Compound & Space group & Theory & Result \\
\hline
Nb$_{11}$Ir$_{2}$ & R$\bar{3}$m & ML-DFT (r2SCAN) & ħω_p 4.55 eV \\
LaMg$_{6}$Si$_{2}$ & P4/mmm & ML-DFT (r2SCAN) & ħω_p 4.17 eV \\
TiNb$_{5}$SnTe & Pmm2 & ML-r²SCAN+rVV10 & ħω_p 2.85 eV \\
Ca$_{10}$Ge$_{3}$Be$_{3}$ & P$\bar{6}$2m & ML-DFT (r2SCAN) & ħω_p 1.82 eV \\
Nb2MnCo9 & P4/mmm & ML-DFT (r2SCAN) & ħω_p 3.37 eV \\
La$_{8}$RhPt$_{5}$ & I$\bar{4}$ & ML-DFT (r2SCAN) & ħω_p 2.02 eV \\
LiPrSi & I$\bar{4}$ & ML-DFT (r2SCAN) & ħω_p 0.59 eV \\
Sr$_{2}$Th$_{2}$Zr$_{3}$CuGe$_{4}$N$_{4}$ & P4mm & ML-DFT (r2SCAN) & ħω_p 2.91 eV \\
AlRe$_{3}$SbMo$_{10}$Pd$_{3}$ & P4/mmm & ML-DFT (r2SCAN) & ħω_p 3.71 eV \\
Mg$_{2}$Au$_{9}$ & C2/m & ML-DFT (r2SCAN) & ħω_p 6.71 eV \\
Y$_{2}$HfP$_{3}$ & I4/mmm & ML-DFT (r2SCAN) & ħω_p 4.50 eV \\
SrMn$_{3}$ & R$\bar{3}$m & ML-DFT (r2SCAN) & ħω_p 1.82 eV \\
CuCoO$_{3}$ & Cmmm & ML-r²SCAN+U & ħω_p 1.54 eV \\
La2Au3Zn6 & P-62m & ML-DFT (r2SCAN) & ħω_p 3.95 eV \\
Ni$_{3}$RuPt & P$\bar{1}$ & ML-DFT (r2SCAN) & ħω_p 3.72 eV \\
Y$_{3}$AgCr$_{2}$ & P4/mmm & ML-DFT (r2SCAN) & ħω_p 3.10 eV \\
La$_{6}$CoRu$_{2}$Ag & R3 & ML-DFT (r2SCAN) & ħω_p 2.10 eV \\
SrRhScGa$_{2}$ & P4/nmm & ML-DFT (r2SCAN) & ħω_p 3.42 eV \\
HfZr$_{3}$Nb$_{8}$ & R3m & ML-DFT (r2SCAN) & ħω_p 4.17 eV \\
Cu$_{4}$Al & P2$_{1}$/m & ML-DFT (r2SCAN) & ħω_p 7.89 eV \\
V$_{2}$Ag$_{3}$IrO$_{7}$ & P4$_{2}$/mnm & ML-DFT (r2SCAN) & ħω_p 1.85 eV \\
Zr$_{2}$Ni$_{6}$Pt & C2/m & ML-DFT (r2SCAN) & ħω_p 3.17 eV \\
Y4PdP8 & Pmm2 & ML-DFT (r2SCAN) & ħω_p 3.42 eV \\
Hf$_{5}$MnCo$_{4}$ & P4/mmm & ML-DFT (r2SCAN) & ħω_p 3.62 eV \\
AuAlSi$_{2}$ & P2$_{1}$/m & ML-r²SCAN, from the Fermi surface & average plasma frequency 3.47 eV \\
AlSn$_{2}$Bi & P$\bar{3}$ & ML-r²SCAN+rVV10 & ħω_p 5.05 eV \\
Sc$_{2}$TiRh$_{3}$Si$_{4}$ & Cmcm & ML-DFT (r2SCAN) & ħω_p 3.23 eV \\
Ni$_{3}$In & Pmmm & ML-DFT (r2SCAN) & ħω_p 4.08 eV \\
Ta$_{4}$TiMnC$_{3}$ & P6$_{3}$/mmc & ML-DFT (r2SCAN) & ħω_p 2.74 eV \\
La$_{2}$Au$_{4}$NiSi$_{3}$ & P$\bar{4}$m2 & ML-DFT (r2SCAN) & ħω_p 4.07 eV \\
Sc$_{2}$As$_{3}$Se & P4mm & ML-r²SCAN, from the Fermi surface & average plasma frequency 5.63 eV \\
Sr$_{7}$La$_{7}$Hf$_{2}$Al$_{2}$ & R$\bar{3}$m & ML-DFT (r2SCAN) & ħω_p 1.60 eV \\